Estimates for ideal, clean interfaces

surrogate r2SCAN+rVV10 predicts that Fm-3m Rb2PtCl6(111) on Fm-3m CaF2(111) has an ideal work of separation of 0.3 J/m^2.
surrogate r2SCAN+rVV10 predicts that RuAl(111) on Li(110) has an ideal work of separation of 2.82 J/m^2.
surrogate r2SCAN+rVV10 gives Ga(010) bonded to diamond-type C(001) (remark: this method failed its lab check) an ideal work of separation of 2.34 J/m^2.
surrogate r2SCAN+rVV10 gives Pb(001) bonded to CaF$_{2}$(110) (remark: this method failed a lab check: a work of adhesion's change between two substrates) an ideal work of separation of 0.3 J/m^2.
surrogate r2SCAN+rVV10 predicts that Pd$_{20}$Te$_{7}$(11$\bar{2}$0) on Zr(10$\bar{1}$0) has an ideal work of separation of 3.86 J/m^2.
surrogate r2SCAN+rVV10 predicts that Fm-3m Rh(110) on Cmcm YGe3(010) has an ideal work of separation of 4.73 J/m^2.
surrogate r2SCAN+rVV10 predicts that Fe$_{3}$Al$_{2}$Si$_{4}$(010) on Ag(110) has an ideal work of separation of 2.25 J/m^2.
surrogate r2SCAN+rVV10 predicts that R-3 CrI3(0001) on P63mc InN(10-10) has an ideal work of separation of 0.42 J/m^2.
surrogate r2SCAN+rVV10 gives Ir(001) bonded to N-terminated Ti$_{3}$AlN(001) (remark: this method has passed no lab check, and failed one on pairs that react) an ideal work of separation of 5.05 J/m^2.
surrogate r2SCAN+rVV10 gives HgF$_{2}$(110) on AgInO$_{2}$(01$\bar{1}$2) an ideal work of separation of 1.21 J/m^2.
surrogate r2SCAN+rVV10 predicts that Pm-3m NbRh3(111) on Fd-3m LuRh2(111) has an ideal work of separation of 4.53 J/m^2.
surrogate r2SCAN+rVV10 predicts that TiH$_{2}$(112) on Ti$_{2}$AlC(0001) has an ideal work of separation of 3.06 J/m^2.
surrogate r2SCAN+rVV10 gives ZrN(100) on KCl(110) (remark: this method failed a lab check: work of separation) an ideal work of separation of 0.45 J/m^2.
surrogate r2SCAN+rVV10 gives I4/mmm HfH2(101) on Cmcm YSi(111) an ideal work of separation of 1.78 J/m^2.
surrogate r2SCAN+rVV10 predicts that Fm-3m Cu(110) on Fd-3m Ca2Ta2O7(100) (remark: this method failed a lab check: work of separation) has an ideal work of separation of 0.87 J/m^2.
surrogate r2SCAN+rVV10 predicts that Hf$_{2}$Si(001) on Mo(110) has an ideal work of separation of 4.63 J/m^2.
surrogate r2SCAN+rVV10 predicts that Li(110) on NbIr$_{3}$(100) has an ideal work of separation of 3.52 J/m^2.
surrogate r2SCAN+rVV10 predicts that cubic GeTe(100) on FeSi(100) has an ideal work of separation of 2.18 J/m^2.
surrogate r2SCAN+rVV10 predicts that AlPO$_{4}$(10$\bar{1}$0) on ZnF$_{2}$(101) has an ideal work of separation of 1.1 J/m^2.
surrogate r2SCAN+rVV10 gives P-3m1 PtSe2(0001) on C2/c Y2SiO5(20-1) (remark: this method failed a lab check: work of separation) an ideal work of separation of 0.44 J/m^2.
surrogate r2SCAN+rVV10 gives tetragonal BaTiO$_{3}$(100) on BaCu$_{2}$O$_{2}$(001) an ideal work of separation of 2.57 J/m^2.
surrogate r2SCAN+rVV10 predicts that UO$_{3}$(110) on SrIn$_{2}$P$_{2}$(10$\bar{1}$0) has an ideal work of separation of 0.92 J/m^2.
surrogate r2SCAN+rVV10 predicts that PdHg(110) on Ge(110) (remark: this method failed a lab check: work of separation) has an ideal work of separation of 1.75 J/m^2.
surrogate r2SCAN+rVV10 predicts that Ag$_{2}$O(100) on Ca$_{2}$Ge(100) has an ideal work of separation of 2.91 J/m^2.
surrogate r2SCAN+rVV10 predicts that FeAl$_{3}$Si$_{2}$(001) on Ag$_{2}$F(01$\bar{1}$1) has an ideal work of separation of 2.61 J/m^2.
surrogate r2SCAN+rVV10 predicts that rhombohedral MoS$_{2}$(0001) on Sr$_{2}$ZnN$_{2}$(110) has an ideal work of separation of 0.49 J/m^2.
surrogate r2SCAN+rVV10 gives Co$_{2}$MnSi(111) on SrIn$_{2}$P$_{2}$(0001) (remark: this method failed a lab check: work of separation) an ideal work of separation of 3.35 J/m^2.
surrogate r2SCAN+rVV10 predicts that Pm-3n Nb3Au(110) on P-3m1 Ni2In3(01-11) has an ideal work of separation of 3.18 J/m^2.
surrogate r2SCAN+rVV10 predicts that AgScSe$_{2}$(0001) on rhombohedral InSe(0001) has an ideal work of separation of 0.56 J/m^2.
surrogate r2SCAN+rVV10 gives NiAs(10$\bar{1}$0) on InBi(001) an ideal work of separation of 0.75 J/m^2.
surrogate r2SCAN+rVV10 predicts that AlF$_{3}$(0001) on NaNO$_{3}$(0001) has an ideal work of separation of 0.74 J/m^2.
surrogate r2SCAN+rVV10 gives YPd$_{3}$(110) on BaSnO$_{3}$(110) (remark: this method failed a lab check: work of separation) an ideal work of separation of 2.28 J/m^2.